Learned estimates of DFT results for possibly hypothetical materials

| compound | method | remark | result |
|---|---|---|---|
| Ga0.8125Al0.1875As/Zn0.125Mg0.875S0.3125Se0.6875 heterojunction, strained to GaAs (001) | ML-HSE06+SOC | this method failed a lab check | VBO (Al0.1875Ga0.8125As relative to Zn0.125Mg0.875S0.3125Se0.6875) 1.76 eV |
| In0.25Al0.0625Ga0.6875As/In0.0625Al0.4375Ga0.5Sb heterojunction, strained to InP (001) | ML-HSE06+SOC | this method failed a lab check | VBO (In0.25Al0.0625Ga0.6875As relative to In0.0625Al0.4375Ga0.5Sb) -0.64 eV |
| In0.25Al0.5Ga0.25Sb/GaSb on GaSb(001) | ML-HSE06+SOC | this method failed a lab check | VBO (In0.25Al0.5Ga0.25Sb relative to GaSb) -0.14 eV |
| In0.25Al0.3125Ga0.4375N/GaN heterojunction, strained to ZnO (0001) | ML-HSE06+SOC | this method failed a lab check | VBO (In0.25Al0.3125Ga0.4375N relative to GaN) -0.04 eV |
| AlAs/Al0.875In0.125As heterojunction, strained to GaAs (110) | ML-HSE06+SOC | this method failed a lab check | VBO (AlAs relative to In0.125Al0.875As) -0.15 eV |
| ZnS0.1875Se0.75Te0.0625/In0.1875Ga0.8125Sb on AlP0.4375Sb0.5625(001) | ML-HSE06+SOC | this method failed a lab check | VBO (ZnS0.1875Se0.75Te0.0625 relative to In0.1875Ga0.8125Sb) -1.63 eV |
| GaSb0.875As0.125/InP0.75As0.25 heterojunction, strained to In0.5625Ga0.4375As (001) | ML-HSE06+SOC | this method failed a lab check | VBO (GaAs0.125Sb0.875 relative to InAs0.25P0.75) 0.99 eV |
| In0.1875Al0.0625Ga0.75Sb/Al0.625Ga0.375Sb on GaSb(001) | ML-HSE06+SOC | this method failed a lab check | VBO (In0.1875Al0.0625Ga0.75Sb relative to Al0.625Ga0.375Sb) 0.31 eV |